Machine-learning estimates, not calculations

diamond-cubic germanium, Ga-O pair (Ga$_{Ge}$–O$_{Ge}$)
functional: ML-estimated HSE06 hybrid DFT
E$_b$ (neutral defects, positive means attraction): 1.3 eV

anatase titania, diffusion of interstitial Co, neutral
functional: ML-r2SCAN meta-GGA
migration barrier: 0.67 eV

diamond cubic silicon (Fd-3m, cubic), Be-Ga pair (Be$_{Si}$–Ga$_{Si}$)
functional: ML-HSE06 hybrid DFT
E$_b$ (Fermi energy at the conduction band edge, positive means attraction): -1.13 eV

monoclinic hafnia (P2$_1$/c, monoclinic), Nb-W pair (Nb$_{Hf}$–W$_{Hf}$)
functional: surrogate HSE06 hybrid DFT
remark: shallow levels aren't counted
double acceptor level (−1/−2) below E$_c$: 0.59 eV

HfZrO4 (Pc), Na on Zr's site next to a vacancy of Hf, an ordered alloy
functional: surrogate HSE06 hybrid DFT
remark: shallow levels aren't counted
transition level (−3/−4) below E$_c$: 3.37 eV

bulk 2H-tungsten diselenide, diffusion of interstitial Ga, +3 charge state
functional: surrogate HSE06 hybrid DFT
migration barrier: 1.14 eV

wurtzite beryllia (P6$_3$mc, hexagonal), K-F pair (K$_{Be}$–F$_{i}$)
functional: estimated HSE06 hybrid DFT
E$_b$ (K$_{Be}^{+1}$ + F$_{i}^{+1}$ -> (K$_{Be}$–F$_{i}$)$^{+2}$, positive means attraction): 1.38 eV

sinoite (disilicon dinitride oxide), C-Mg pair (C$_{N}$–Mg$_{Si}$)
functional: ML-predicted HSE06 hybrid DFT
remark: shallow levels aren't counted
triple acceptor level (−2/−3) above E$_v$: 4.41 eV

c-indium(III) oxide, B-Zr pair (B$_{In}$–Zr$_{In}$)
functional: estimated HSE06 hybrid DFT
E$_b$ (B$_{In}^{0}$ + Zr$_{In}^{+1}$ -> (B$_{In}$–Zr$_{In}$)$^{+1}$, positive means attraction): 0.19 eV

β-gallium(III) oxide, Ga-vacancy-assisted migration of Ga-site Mn, -3 charge state
functional: ML-predicted r2SCAN meta-GGA
migration barrier: 2.07 eV

zinc blende indium(III) phosphide, Ga-C pair (Ga$_{P}$–C$_{i}$)
functional: ML-HSE06 hybrid DFT
E$_b$ (neutral defects, positive means attraction): 1.62 eV

fluorite-type cobalt disilicide, Si-vacancy-assisted migration of Si-site Ru
functional: ML-r2SCAN meta-GGA
migration barrier: 2.06 eV

ceria (CeO2) (Fm-3m), Si on Ce's site next to interstitial O
functional: ML-estimated HSE06 hybrid DFT
E$_b$ (Si$_{Ce}^{0}$ + O$_{i}^{-2}$ -> (Si$_{Ce}$–O$_{i}$)$^{-2}$, positive means attraction): 0.84 eV

α-quartz silicon dioxide (P3$_2$21, trigonal), Mg-Se pair (Mg$_{Si}$–Se$_{O}$)
functional: estimated HSE06 hybrid DFT
E$_b$ (neutral defects, positive means attraction): 4.14 eV

beta-silicon nitride, Ca-Ga pair (Ca$_{Si}$–Ga$_{Si}$)
functional: ML-HSE06 hybrid DFT
E$_b$ (Ca$_{Si}^{+1}$ + Ga$_{Si}^{0}$ -> (Ca$_{Si}$–Ga$_{Si}$)$^{+1}$, positive means attraction): 0.71 eV

baddeleyite (zirconium dioxide), Te-Co pair (Te$_{O}$–Co$_{i}$)
functional: surrogate HSE06 hybrid DFT
remark: shallow levels aren't counted
donor level (+1/0) above E$_v$: 3.98 eV